1. CsRb2Sb2Cl9 [P-3m1], (01-13) slab: ML-r2SCAN+rVV10 IP 5.97 eV
2. Pmmn TaNi3(001) on I4/mmm Sr2TiO4(001): ML-r2SCAN+rVV10 with HSE06 band edges (remark: this method failed a lab check) n-SBH 0.07 eV
3. YIr2/β-Ga2O3 (100) Schottky junction: ML-DFT (r2SCAN) interface energy E_int -1.57 J m⁻²
4. KAgCeBr6 [P-31c]: ML-r2SCAN+rVV10 CBM effective mass 48 mₑ
5. 1L GaTe/Ag (100) interface: ML-r2SCAN+rVV10 work per unit area to rigidly separate the interface 0.63 J m⁻²
6. Ce2H3Cl [P-3m1]: ML-DFT (r2SCAN) ΔEf -1.15 eV/atom
7. Ti2AlC (0001) (P6_3/mmc)/As2S3 (010) (P2_1/c) Schottky contact: ML-r2SCAN+rVV10 with HSE06 band edges (remark: this method failed a lab check) n-SBH 1.67 eV
8. Sn–Zn–Mg–O glass (20.9 at.% Sn, 10.3 at.% Zn, 8.3 at.% Mg and 60.5 at.% O): ML-r2SCAN+rVV10 (remark: a learned potential made the glass) ρ 5.87 g/cm³
9. SrCu4O4 [P4/nbm], (001) slab: ML-RPBE ΔE_OH* (RPBE) 0.55 eV
10. CoAl(110) on WO3(001) (monoclinic tungsten trioxide structure): ML-r2SCAN+rVV10 (remark: this method failed a lab check) W_sep 1.05 J m⁻²
11. CdAl4P4Se [R3m]: ML-DFT (r2SCAN) CBM effective mass 0.46 mₑ
12. film of LaOF (100) (P4/nmm) on BaZrO3 (100) (Pm-3m): ML-r2SCAN+rVV10 with HSE06 band edges valence band step from the substrate to the film -0.14 eV
13. Li2MgPd3O8 [R-3m], O and Li on each other's sites, charge: 0: ML-DFT (r2SCAN) E_f (close antisite pair) 4.33 eV
14. Re (0001)/N-terminated Ti3AlN (001) interface: ML-r2SCAN+rVV10 (remark: this method failed a lab check) W_sep 3.80 J m⁻²
15. Hf (0001)/BiOCl (001) interface: ML-r2SCAN+rVV10 with HSE06 band edges n-SBH 0.08 eV
16. PTeSeS glass (atomic ratio P:Te:Se:S = 45:9:41:5): ML-r2SCAN+rVV10 (remark: a learned potential made the glass) per-atom formation energy 0.03 eV/atom